Estimates only: a machine-learned model predicted what each named method would give, and no value below is a calculation or measurement. Some random noise has been added.

ML-predicted HSE06 puts the neutral binding energy (referenced to the two isolated neutral defects, positive if pairing is favoured) for the Ti-on-Si substitution and interstitial Mo side by side in Si at about 1.51 eV.
Note on a single Al2Te2V defect in germanium (remark: all defects neutral): total vacancy-dopant binding energy with ML-predicted HSE06 is 5.7 eV.
In the ML-predicted HSE06 description of Ge (Fd-3m) containing a single Ni interstitial attached to the dopant-decorated vacancy S2V (remark: all defects neutral), the interstitial-to-cluster binding energy is 2.4 eV.
Next is the Pt_i defect added to a monovacancy with four P substituted in its first shell in germanium, where ML-predicted HSE06 puts the sequential binding energy (energy with which the preformed neutral cluster holds one further neutral interstitial) at about 3.9 eV.
Turning to an interstitial Al atom held at the dopant-decorated vacancy Ga3V in germanium (remark: all defects neutral), the ML-predicted HSE06 interstitial trapping energy amounts to 4.39 eV.
System: interstitial Li trapped by the vacancy-dopant cluster AsV in Ge; functional: ML-predicted HSE06; trapping energy (energy released when the neutral cluster binds one more neutral interstitial): 2.0 eV.
Here the binding energy (separated minus paired, all defects neutral) for a defect pair in silicon with a single Cu interstitial next to N at a site normally held by Si is given by ML-predicted HSE06 as 1.2 eV.
Question: For a defect pair in SiGe, ordered as zinc blende (the real alloy is random) with Co on the Ge sublattice next to substitutional H on the Ge site, what is the defect binding energy (pair and separate parts all uncharged, positive means bound) in ML-predicted HSE06? Answer: about 0.7 eV.
For the first-neighbour pair formed by the Na_i defect and one Hf atom in an interstitial position in Si, ML-predicted HSE06 gives the association energy (energy released on pairing, with all species neutral) as 1.01 eV.
Based on ML-predicted HSE06, the pair binding energy (neutral charge states, negative if unbound) for Ge with a single Zn interstitial sitting right next to a single H interstitial is estimated at 0.9 eV.
Our ML-predicted HSE06 estimate of the overall binding energy for the dopant-decorated vacancy SeN2V in Si (Fd-3m) (remark: all defects neutral) is 7.80 eV.
This section concerns the complex formed when the Fe_i defect joins the dopant-decorated vacancy B2V in Ge (Fd-3m), whose trap binding energy (last interstitial only, all species neutral, positive if trapped) in ML-predicted HSE06 is 4.0 eV.
For reference, the ML-predicted HSE06 neutral-state binding energy for a defect pair in SiGe with vanadium at a site normally held by Si next to Ga on the Si sublattice is 1.2 eV.
